Estimates, from a fitted model

# ML-estimated band gap [electron volts]; ML-estimated Debye temperature [K]; ML-estimated bulk modulus B [GPa]; ML-estimated dielectric constant
TlNdS2: 2.06, 204, 44, 24.0
Ga1.56Fe0.44O3: 2.83, 569, 200, 14.3
Tm0.96Tb0.04CeS3: 1.30, 282, 80, 19.4
KTa3(WO6)2: 2.08, 390, 160, 37.3
BAs0.98P0.02: 1.80, 664, 140, 9.6
Co0.41Ni0.59TiO3: 2.27, 571, 180, 19.3
KNb3S2Br12: 1.95, 138, 14, 9.2
DyCd3HS5: 2.46, 220, 54, 12.7
Si(Bi3S5)4: 1.36, 186, 39, 76
LiRuCl6: 1.32, 203, 15, 6.8
HfN0.99O0.01F: 3.47, 413, 180, 17.4
Ga5P3Se2S: 2.16, 310, 56, 11.2
BaP2H4N4: 5.20, 355, 34, 7.6
Y3Al3In4Se6S9: 2.38, 240, 43, 11.4
K10Mg4Sn4Se17: 2.27, 183, 20, 8.6
TlTaSe2O7: 4.12, 253, 34, 29.1
Ba3Nd2Cl2O5: 4.58, 280, 66, 18.0
NdSmS3: 2.17, 286, 80, 20.7
Ge4H2O9: 4.94, 505, 80, 8.7
Na2VAgSe4: 1.33, 151, 21, 9.7
FeAsSe3: 0.78, 202, 31, 15.4
MgZnSn2As4: 0.88, 274, 58, 13.3
Ba3Hf2O7: 4.91, 416, 140, 26.8
Tl0.06Ag0.94BiP2S6: 1.69, 219, 32, 21.2
Al0.63In0.37P: 2.35, 404, 80, 10.6
Cs2Sn0.9In0.1I5.95: 1.21, 97.8, 10, 8.2
DyNb2H5S9: 1.90, 250, 25, 12.6
Mg0.15Cd0.85Te: 1.78, 159, 41, 9.8
AgGeIO6: 2.36, 309, 90, 9.6
CdBHO3: 4.43, 376, 80, 9.5
Rh0.02Ir1.98O3: 1.78, 378, 270, 12.0
NaYSe2 (R-3m, no. 166): 3.23, 267, 41, 12.3